Approximate values from a learned model for possibly hypothetical materials (not calculations)

[ML-r²SCAN+rVV10 shifted to the HSE06 gap] pseudocubic cadmium indium selenide: n⊥c (λ = 589 nm) = 2.8
[ML-r²SCAN shifted to the HSE06 gap] AgIrS2 (No. 166): n⊥c (λ = 589 nm) = 3.5